| Crystal | Space group | Case | Method | Remark | Result |
|---|---|---|---|---|---|
| BeZn2In4Ga2Se12 | Pbcn | Se migration by the interstitial mechanism, path: the easiest | ML-HSE06 on a learned potential's paths | - | migration barrier 0.5 eV |
| NiSnBi6 | R-3 | - | ML-r2SCAN+rVV10 | - | predicted band gap 0.0 eV |
| NiMg2 | P4/mmm | neutral missing Ni atom, in the nickel-rich limit | ML-r²SCAN | - | formation energy 0.8 eV |
| tetragonal Si3Ge(110) [diamond structure (100)]/monoclinic Nb2Se(001) | - | - | ML-r2SCAN+rVV10 | this method failed a lab check | work of separation 1.4 J/m² |
| LaAu2Sc3 (201) surface | C2/m | - | ML-r²SCAN | - | adsorption energy of COOH by r2SCAN -3.1 eV |
| fcc indium metal | - | dilute Ta solute | ML-r²SCAN | - | heat of solution from its element 1.8 eV |
| monolayer HfSe2 in contact with Ir(100) | - | - | ML-r2SCAN+rVV10 | - | unrelaxed work of separation 1.5 J/m² |
| RbLi3Ca4As4O16 | Cmcm | - | ML-r²SCAN | - | bulk modulus 72 GPa |